## I4/mcm Ta2B(001) on F-43m BAs(110)
ML-r2SCAN+rVV10 results
remark: this method failed a lab check
work of separation: 3.57 J/m²

## cubic InAs(110)/tetragonal CoSn2(110) interface
ML-r2SCAN+rVV10 results
remark: this method failed a lab check
work of separation: 1.14 J/m²

## hexagonal WC(10-10)/tetragonal BaO2(110) interface
ML-r2SCAN+rVV10 results
remark: this method failed a lab check
work of separation: 0.76 J/m²

## bct In(101)/rhombohedral SrCN2(11-20) interface
ML-r2SCAN+rVV10 results
remark: this method failed a lab check
work of separation: 0.54 J/m²

## P63/mmc InGaO3(11-20) on P-4m2 AlGaAs2(001) [zincblende (100)]
ML-r2SCAN+rVV10 results
remark: this method failed a lab check
work of separation: 1.45 J/m²

## Pnma CaSc2O4(001) on P63/mmc Mg(0001)
ML-r2SCAN+rVV10 results
remark: this method failed a lab check
work of separation: 0.98 J/m²

## orthorhombic SrBi2Ta2O9(110)/cubic AlP(110) interface
ML-r2SCAN+rVV10 results
remark: this method failed a lab check
work of separation: 1.54 J/m²

## P63/mmc Nb2GaC(0001) on R3m MoS2(0001)
ML-r2SCAN+rVV10 results
remark: this method failed a lab check
work of separation: 2.34 J/m²

## orthorhombic Si2N2O(010)/cubic Mg2Sn(111) interface
ML-r2SCAN+rVV10 results
remark: this method failed a lab check
work of separation: 1.80 J/m²

## cubic RuAl(111)/monoclinic ScAl3N4(010) [wurtzite (11-20)] interface
ML-r2SCAN+rVV10 results
remark: this method failed a lab check
work of separation: 2.55 J/m²

## fcc Cu(100)/orthorhombic CsS(101) interface
ML-r2SCAN+rVV10 results
remark: this method failed a lab check
work of separation: 0.63 J/m²

## orthorhombic Y3TaO7(100)/orthorhombic KO(010) interface, fit 2
ML-r2SCAN+rVV10 results
remark: this method failed a lab check
work of separation: 1.16 J/m²